Surrogate-model predictions

At the ML-estimated HSE06 level, a sulfur atom occupying an oxygen site paired with substitutional tantalum on the zirconium sublattice in monoclinic ZrO2 in P21/c shows a binding energy (positive if they attract) (S_O(+4) + Ta_Zr(+1) → S_O–Ta_Zr(+5)) of -0.61 eV.
According to surrogate HSE06, the N_i defect and the Sc_Hf substitutional defect side by side in HfZrO4 in Pc (an ordered alloy) (remark: shallow levels aren't counted) has a transition level below conduction band (+2/+1) of 4.09 eV.
According to surrogate HSE06, Se substituting for Si paired with a Cr atom at an interstitial site in silicon has a binding energy (positive if they attract) (Se_Si(+1) + Cr_i(+1) → Se_Si–Cr_i(+2)) of 0.2 eV.
At the surrogate HSE06 level, the As_O-Ca_Hf pair in monoclinic HfO2 (remark: shallow levels aren't counted) shows a distance of the -2/-3 level below the conduction band of 2.52 eV.
According to ML-estimated HSE06, one Fe atom in an interstitial position as a nearest neighbour of C substituting for O in HfSiO4 in I41/amd has a binding energy (attraction positive) for C_O(+2) + Fe_i(+2) → C_O–Fe_i(+4) of 0.67 eV.
At the ML-estimated HSE06 level, the Br_O substitutional defect with Ca occupying one Al site as its nearest neighbour in alpha-Al2O3 in R-3c (remark: shallow levels aren't counted) shows a thermodynamic charge transition level (+2/+1) from the valence band of 0.54 eV.
At the estimated HSE06 level, a single Te atom replacing Ge adjacent to the S_Ge substitutional defect in diamond-cubic Ge in Fd-3m shows a E_B (neutral) of 1.67 eV.
According to ML-predicted HSE06, Be on In's site next to Sn on In's site in InGaZnO4 in P2/m (an ordered alloy) has a binding energy associated with Be_In(+1) + Sn_In(+1) → Be_In–Sn_In(+2) of -0.2 eV.
According to ML-estimated HSE06, the In_Mo-P_S pair in bulk 2H-MoS2 has a binding energy (positive if they attract) (In_Mo(-1) + P_S(-1) + 2 h⁺ → In_Mo–P_S(0)) of 0.36 eV.
At the ML-HSE06 level, the interstitial Mn atom, q = +1 in rutile GeO2 shows a diffusion barrier of 0.88 eV.
At the estimated HSE06 level, the Ge_B-Li_B complex in hexagonal BN (remark: shallow levels aren't counted) shows an energy of the +1/0 transition below the conduction band bottom of 4.24 eV.
According to ML-predicted HSE06, an extra N atom between lattice sites with Cl at a site normally held by N as its nearest neighbour in wurtzite GaN has a Fermi-level-dependent binding energy at mid-gap of 0.23 eV.
At the ML-predicted HSE06 level, an interstitial F atom with O at an interstitial site as its nearest neighbour in bixbyite In2O3 shows a binding energy of the 0 complex of 0.73 eV.
According to ML-estimated HSE06, K on Ga's site next to N on As's site in zinc-blende GaAs (remark: shallow levels aren't counted) has a position of the 0/-1 level above the VBM of 0.4 eV.
At the surrogate HSE06 level, the nearest-neighbour configuration of the K interstitial and a single La atom replacing Zn in zinc-blende ZnTe (remark: shallow levels aren't counted) shows a +2/0 charge-state transition energy above the VBM of 2.18 eV.
At the surrogate HSE06 level, gold in place of one carbon atom next to gallium in place of one silicon atom in 4H-SiC shows a binding energy (positive if they attract) (between neutral defects) of 1.92 eV.